| Crystal | Theory | Interface energy [J/m2] |
|---|---|---|
| V₃B₂/GaAs(110) | ML-r2SCAN | 1.56 |
| Zr3Ir on ZnO(000-1) | ML-r2SCAN | -5.30 |
| CaAu₅/Ge(100) | ML-r2SCAN | 0.25 |
| Os/BAs(110) | ML-r2SCAN | 2.18 |
| Ti₂Pd/ZnO(101̄0) | ML-r2SCAN | -2.26 |
| ZrVSi/AlGaN₂(0001̄) | ML-r2SCAN | 0.38 |
| TaNi₂Ga/Si(111), with H segregated at the interface | ML-r2SCAN | 0.27 |
| ZrBi/AlGaN₂(101̄0) | ML-r2SCAN | 0.20 |
| W/α-Ga₂O₃(0001) | ML-r2SCAN | 0.80 |
| ZrZn/AlGaN₂(0001) | ML-r2SCAN | -0.02 |
| NbAu₂/AlGaAs₂(001) | ML-r2SCAN | 1.10 |
| Ca₅Sb₃/AlN(0001) | ML-r2SCAN | 1.68 |
| RuGa/diamond(111) | ML-r2SCAN | 3.31 |
| Ta2Co on AlN(0001) | ML-r2SCAN | 2.66 |
| TiRh3 on AlP(110) | ML-r2SCAN | 0.16 |
| Co/ZnO(0001) | ML-r2SCAN | 2.49 |
| PdSn₄/β-Ga₂O₃(001) | ML-r2SCAN | 1.13 |
| YAs on Ga2AsP(001) | ML-r2SCAN | 0.83 |
| Zr₂Cu/AlGaN₂(101̄0) | ML-r2SCAN | -0.88 |
| VIr3 on Cd2SeTe(110) | ML-r2SCAN | 1.57 |
| RuO₂/β-Ga₂O₃(010) | ML-r2SCAN | 1.35 |
| ScPd₂Ga/AlGaN₂(0001̄) | ML-r2SCAN | 0.63 |
| La₂Sn₅/4H-SiC(0001̄) | ML-r2SCAN | 1.51 |
| LaRu₂/AlGaSb₂(001) | ML-r2SCAN | -1.05 |
| LaZn/diamond(110) | ML-r2SCAN | 3.29 |
| TiSi on BP(110) | ML-r2SCAN | 1.44 |
| MnSi/GaAs(100) | ML-r2SCAN | 2.25 |
| AuGa₂/ZnO(101̄0) | ML-r2SCAN | 0.67 |
| Ta₃Sb/GaAs(110) | ML-r2SCAN | 0.93 |
| LaCu₂/6H-SiC(0001̄) | ML-r2SCAN | 1.26 |
| Pt₂Ga₃/InGaP₂(001) | ML-r2SCAN | 0.80 |
| ZrOs₂/AlGaN₂(0001̄) | ML-r2SCAN | 0.46 |